Predictions of a model fitted to DFT for possibly hypothetical materials (not first-principles results):

crystal & symmetry & functional & remark & predicted minimum direct band gap with spin-orbit coupling [eV] \\
\hline
FrLaNb$_{2}$O$_{7}$ & P4/mmm, tetragonal & ML-r2SCAN & - & 2.29 \\
monoclinic K3 S4 U1 & P2/c & ML-r²SCAN+rVV10 & - & 1.04 \\
Cs$_{2}$La$_{2}$SnSe$_{6}$ & C2/m, monoclinic & ML-r²SCAN+rVV10 & - & 1.32 \\
Ti$_{2}$Ga$_{2}$S$_{7}$ & Fd$\bar{3}$m, cubic & ML-r2SCAN & - & 0.29 \\
Rb$_{2}$ZnGe & Cmcm, orthorhombic & ML-r2SCAN & - & 0.67 \\
Li$_{2}$AlIn$_{8}$GaTe$_{16}$ & Pm, monoclinic & ML-r²SCAN+rVV10 & - & 0.87 \\
Li$_{5}$TaS$_{4}$Br$_{2}$ & Amm2, orthorhombic & ML-HSE06 & - & 3.52 \\
Tl2BrCl & P4/mmm & ML-r²SCAN+rVV10 & - & 1.94 \\
Hg$_{3}$(BO$_{3}$)$_{2}$ & R$\bar{3}$c, rhombohedral & ML-HSE06 & - & 4.11 \\
BiTiSbO$_{6}$ & P$\bar{3}$1c, trigonal & ML-HSE06 & - & 2.84 \\
Li$_{3}$Th$_{2}$UTl$_{3}$F$_{24}$ & P$\bar{1}$, triclinic & ML-r2SCAN & - & 1.52 \\
Rb$_{3}$Se$_{2}$Au & R3m, rhombohedral & ML-HSE06 & - & 2.68 \\
K$_{2}$BiClO$_{6}$ & P2$_{1}$/c, monoclinic & ML-HSE06 & - & 3.69 \\
Rb$_{2}$BaBr$_{4}$ & I$\bar{4}$2d, tetragonal & ML-HSE06 & - & 5.42 \\
Nd$_{2}$MgZrO$_{6}$ & P2$_{1}$/c, monoclinic & ML-r2SCAN & 4f levels left out & 5.08 \\
PrTaO4 & I41/amd & ML-r2SCAN & 4f levels left out & 4.99 \\
Na$_{3}$FeSc$_{2}$Ir$_{2}$O$_{9}$ & R3m, rhombohedral & ML-HSE06 & - & 1.77 \\
CaMoO$_{3}$(TeO$_{3}$) & R3, rhombohedral & ML-HSE06 & - & 4.19 \\
In$_{2}$UO$_{6}$ & P4$_{2}$/mnm, tetragonal & ML-HSE06 & - & 3.26 \\
Ag$_{2}$HgSiTe$_{2}$Se$_{2}$ & Fmm2, orthorhombic & ML-HSE06 & - & 0.48 \\
KCaPS4 & P21/m & ML-GW (G0W0 from r²SCAN) & - & 4.79 \\
GaNaO$_{4}$ & Pbcn, orthorhombic & ML-r2SCAN & - & 3.41 \\
Cu$_{6}$HfSe$_{8}$ & Fm$\bar{3}$m, cubic & ML-HSE06 & - & 0.56 \\
BaNb$_{7}$V$_{3}$IrO$_{28}$ & P$\bar{3}$m1, trigonal & ML-r2SCAN & - & 0.49 \\